Machine-learning estimates, not calculations

film of fluorite-type PrH2 (110) on cubic Nb3Ge (100) / estimated r2SCAN+rVV10 / work of separation: 2.22 J/m²
film of tetragonal CaMoO4 (112) on rhombohedral KLaO2 (0001) / estimated r2SCAN+rVV10 / work of separation: 0.37 J/m²
film of orthorhombic V2C (111) on α-Ta (100) / estimated r2SCAN+rVV10 / work of separation: 4.86 J/m²
film of TaN (10-10) (P-6m2) on orthorhombic LaOS (201) / estimated r2SCAN+rVV10 (remark: this method failed a lab check: work of separation) / work of separation: 1.2 J/m²
film of hexagonal MnSb (10-10) on face-centered cubic Ag (111) / estimated r2SCAN+rVV10 / work of separation: 1.38 J/m²
film of orthorhombic YGe (010) on tetragonal InGaAs2 (001) [zincblende (100)] / estimated r2SCAN+rVV10 (remark: this method failed a lab check: work of separation) / work of separation: 1.87 J/m²
film of hexagonal Ta2GaC (0001) on cubic LaRh2 (111) / estimated r2SCAN+rVV10 / work of separation: 3.55 J/m²
film of L12 NbIr3 (111) on trigonal SiO2 (10-10) / estimated r2SCAN+rVV10 (remark: this method failed a lab check: work of separation) / work of separation: 3.05 J/m²
film of AlB2-type ThNi2 (10-10) on rhombohedral RbTbS2 (10-14) / estimated r2SCAN+rVV10 (remark: this method failed a lab check: work of separation) / work of separation: 1.64 J/m²
Ba (110) on top of wurtzite-structured ZnO (11−20) / estimated r2SCAN+rVV10 (remark: this method failed a lab check: a work of adhesion's change between two substrates) / work of separation: 1.51 J/m²
Fm-3m InTe(110) on P4/mmm CoPt(001) / estimated r2SCAN+rVV10 / work of separation: 2.57 J/m²
film of L10 MnPt (110) on tetragonal TiAl3 (001) / estimated r2SCAN+rVV10 / work of separation: 4.61 J/m²